# Neural-network predictions for known or invented materials (not first-principles results)

Within ML-r2SCAN+rVV10 with HSE06 band edges, Au(001) on Sr-ended SrHfO3(010) (orthorhombic perovskite structure) is found to have a Schottky barrier to the conduction band of 3.40 eV.
Within ML-r2SCAN+rVV10 with HSE06 band edges, Rh(001) on top of V$_{2}$O$_{5}$(001) is found to have a Schottky barrier to the conduction band of 0.49 eV.
K(110) on ThO2(111) (fluorite structure) was studied in ML-r2SCAN+rVV10 with HSE06 band edges, where its Schottky barrier to the conduction band equals 1.07 eV.
Within ML-r2SCAN+rVV10 with HSE06 band edges, Ir(111) on top of ZnF$_{2}$(100) is found to have a Schottky barrier to the conduction band of 2.29 eV.
Within ML-r2SCAN+rVV10 with HSE06 band edges, TiAl(101) on top of Li$_{3}$PO$_{4}$(110) is found to have a Schottky barrier to the conduction band of 3.83 eV.
Within ML-r2SCAN+rVV10 with HSE06 band edges, AgMg(110) on top of BeO(10$\bar{1}$0) is found to have a Schottky barrier to the conduction band of 4.57 eV.
Within ML-r2SCAN+rVV10 with HSE06 band edges, CuPd(110) on top of Ta$_{3}$N$_{5}$(011) is found to have a Schottky barrier to the conduction band of 0.33 eV.
Within ML-r2SCAN+rVV10 with HSE06 band edges, Cu(001) on top of CaF$_{2}$(110) is found to have a Schottky barrier to the conduction band of 4.24 eV.
Ba(110) on HfGeO4(001) (scheelite structure) was studied in ML-r2SCAN+rVV10 with HSE06 band edges, where its Schottky barrier to the conduction band equals 1.33 eV.
Within ML-r2SCAN+rVV10 with HSE06 band edges, Pb(111) on top of CaZrO$_{3}$(001) is found to have a Schottky barrier to the conduction band of 1.88 eV.
Within ML-r2SCAN+rVV10 with HSE06 band edges, Pd(111) on top of ZnF$_{2}$(100) is found to have a Schottky barrier to the conduction band of 1.93 eV.
Ga(010) on CaTiO3(100) (orthorhombic perovskite structure) was studied in ML-r2SCAN+rVV10 with HSE06 band edges, where its Schottky barrier to the conduction band equals 0.10 eV.
Cu3Au(111) on NaCl(110) (rock salt structure) was studied in ML-r2SCAN+rVV10 with HSE06 band edges, where its Schottky barrier to the conduction band equals 2.94 eV.
Within ML-r2SCAN+rVV10 with HSE06 band edges, Pb(001) on top of LaOCl(001) is found to have a Schottky barrier to the conduction band of 1.50 eV.
Rh(001) on top of BaO(110) was studied in ML-r2SCAN+rVV10 with HSE06 band edges, where its Schottky barrier to the conduction band equals 1.01 eV.
Within ML-r2SCAN+rVV10 with HSE06 band edges, Cu(001) on Sr-ended SrZrO3(010) (orthorhombic perovskite structure) is found to have a Schottky barrier to the conduction band of 1.88 eV.
CuZn(110) on Al2O3(100) (β-gallia structure) was studied in ML-r2SCAN+rVV10 with HSE06 band edges, where its Schottky barrier to the conduction band equals 3.01 eV.
Within ML-r2SCAN+rVV10 with HSE06 band edges, CoAl(110) on KTaO3(110) (cubic perovskite structure) is found to have a Schottky barrier to the conduction band of -0.30 eV.
Pb(111) on top of LaScO$_{3}$(001) was studied in ML-r2SCAN+rVV10 with HSE06 band edges, where its Schottky barrier to the conduction band equals 2.47 eV.
Within ML-r2SCAN+rVV10 with HSE06 band edges, Cd(0001) on top of ZnO(11$\bar{2}$0) is found to have a Schottky barrier to the conduction band of 0.00 eV.
Within ML-r2SCAN+rVV10 with HSE06 band edges, Pd(001) on top of LaOCl(001) is found to have a Schottky barrier to the conduction band of 2.13 eV.
Within ML-r2SCAN+rVV10 with HSE06 band edges, Re(0001) on top of diamond-structured C(001) is found to have a Schottky barrier to the conduction band of 4.37 eV.
Pt3Sn(111) on SiC(11−20) (4H structure) was studied in ML-r2SCAN+rVV10 with HSE06 band edges, where its Schottky barrier to the conduction band equals 1.74 eV.
Rh(001) on top of Ta$_{3}$N$_{5}$(011) was studied in ML-r2SCAN+rVV10 with HSE06 band edges, where its Schottky barrier to the conduction band equals 0.52 eV.
Within ML-r2SCAN+rVV10 with HSE06 band edges, Zn(0001) on BeO(10−10) (wurtzite structure) is found to have a Schottky barrier to the conduction band of 4.86 eV.
Within ML-r2SCAN+rVV10 with HSE06 band edges, NiAl(110) on top of Ta$_{2}$O$_{5}$(100) is found to have a Schottky barrier to the conduction band of 0.64 eV.
Within ML-r2SCAN+rVV10 with HSE06 band edges, Ta(110) on top of LaAlO$_{3}$(11$\bar{2}$0) is found to have a Schottky barrier to the conduction band of 1.14 eV.
Pt(001) on LiGaO2(100) (β-NaFeO2 structure) was studied in ML-r2SCAN+rVV10 with HSE06 band edges, where its Schottky barrier to the conduction band equals 2.23 eV.
Cu3Au(111) on KTaO3(110) (cubic perovskite structure) was studied in ML-r2SCAN+rVV10 with HSE06 band edges, where its Schottky barrier to the conduction band equals -0.29 eV.
Within ML-r2SCAN+rVV10 with HSE06 band edges, Al(111) on SiO2(110) (rutile structure) is found to have a Schottky barrier to the conduction band of 3.02 eV.
Within ML-r2SCAN+rVV10 with HSE06 band edges, Rh(001) on NaTaO3(001) (orthorhombic perovskite structure) is found to have a Schottky barrier to the conduction band of 0.75 eV.
Pt$_{3}$Sn(111) on top of tetragonal zirconia-structured HfO$_{2}$(101) was studied in ML-r2SCAN+rVV10 with HSE06 band edges, where its Schottky barrier to the conduction band equals 2.87 eV.